Calculated results with some random noise added

crystal & symmetry & system & functional & remark & result \\
\hline
α-quartz SiO2 & P3221 & interstitial H with Al at a site normally held by Si as its nearest neighbour & approximate HSE06 & - & binding energy when E_F lies at mid-gap 1.77 eV \\
monoclinic HfO2 & P21/c & complex of S at an O site and an extra, interstitial Li atom & approximate HSE06 & some electrons of S_O–Li_i(0) may be the host's own; a level of S_O–Li_i may be missing & binding energy (positive if they attract) (between neutral defects) 0.18 eV \\
InGaZnO4 & P2/m & complex of a N_O substitution and Si at a Ga site, an ordered alloy & approximate HSE06 & the host may rearrange around N_O(+2) & stabilization energy of the pair in N_O(+2) + Si_Ga(+1) → N_O–Si_Ga(+3) -0.14 eV \\
c-Si & - & gallium substituting for silicon paired with a Fe_i interstitial & approximate HSE06 & - & binding energy of the pair in charge state +1 0.64 eV \\
beta-Ga2O3 & C2/m & Hf on Ga's site next to a vacancy of Ga & approximate HSE06 & the host may rearrange around Hf_Ga–v_Ga(+1); Hf_Ga–v_Ga can rearrange into a lower defect; v_Ga can rearrange into a lower defect & fixed-charge binding energy (q = +1) 0.52 eV \\
monoclinic ZrO2 & P21/c & complex of the Al-on-Zr substitution and an empty O lattice site at nearest-neighbour separation & approximate HSE06 & - & neutral complex dissociation energy 4.29 eV \\
α-Al2O3 & - & Mg-on-Al substitution immediately neighbouring the Y-on-Al substitution & approximate HSE06 & - & binding energy (positive if they attract) (Mg_Al(-1) + Y_Al(0) → Mg_Al–Y_Al(-1)) -0.29 eV \\
quartz-type GeO2 & - & N occupying one O site directly beside Si on the Ge sublattice & approximate HSE06 & the host may rearrange around N_O–Si_Ge(+2); the host may rearrange around N_O(+2) & charge-conserving binding energy for N_O(+2) + Si_Ge(0) → N_O–Si_Ge(+2) -0.35 eV \\